# Machine-learning estimates for possibly hypothetical materials

With ML-r2SCAN+rVV10, we obtain for As6Ca2Sr4Te3 [I4/mmm, no. 139] an imaginary part of the interband dielectric function at 3 eV of 3.63.
With ML-DFT (r2SCAN), we obtain for S3ScTb [Amm2, no. 38] a lattice vibrational free energy at 1000 K of -347 meV per atom.
Calculations on GeNb4Ni [P4/mcc, no. 124] with ML-DFT (r2SCAN) yield a shear-wave speed c_s of 3.51 km s⁻¹.
With ML-DFT (r2SCAN), we obtain for Au3Sr [R-3m, no. 166] a worst-axis resistivity scaling figure of merit ρ_0 × λ of 28.6 ×10⁻¹⁶ Ω m².
Calculations on V10InGeSe5 [P-42m] with ML-r2SCAN+rVV10 yield a root mean square (RMS) electron velocity on the Fermi surface of 1.69 ×10⁵ m/s.
Calculations on Zn(NH3)CO3 [P-1] with ML-r2SCAN+rVV10 shifted to the HSE06 gap yield a long-wavelength refractive index of 1.559.
Calculations on AuBr3CsN [C2/c, no. 15] with ML-DFT (r2SCAN) yield an energy separation to the next conduction band of 0.34 eV.
Calculations on Zn3In6Se8S4 [P1] with ML-hybrid DFT (HSE06) yield a reflectance in the transparent region below the gap of 0.180.
Calculations on Cu6LaRh6 [Immm, no. 71] with ML-DFT (r2SCAN) yield a ρ_0λ along the best axis of 11.4 ×10⁻¹⁶ Ω m².
Calculations on ZnMgS2 [Pna21] with ML-DFT (r2SCAN) yield a m_pol (holes) of 2.08 m0.
With ML-DFT (r2SCAN), we obtain for CuF5Li [C2/c, no. 15] a m_h* along c of 1.29 m0.
Calculations on Cu2Y4Zn [R-3m, no. 166] with ML-DFT (r2SCAN) yield a ρ_0λ along the best axis of 20.6 ×10⁻¹⁶ Ω m².
Calculations on Cs4Np2ScRhSe8 [P2/m] with ML-r2SCAN+rVV10 yield an energy separation to the next valence band of the same spin of 0.050 eV.
With ML-DFT (r2SCAN), we obtain for Pd4V3W [P2_1/m, no. 11] a stiffness coefficient c44 of 97.9 GPa.
Calculations on Ca5In2SSe4Te5 [Cm, no. 8] with ML-r2SCAN and r2SCAN+rVV10 yield a reflectance in the transparent region below the gap of 0.220.
Calculations on Ga7IMn3O13 [F-43c, no. 219] with ML-r2SCAN+U yield an average volume per atom of 12.0 Å3/atom.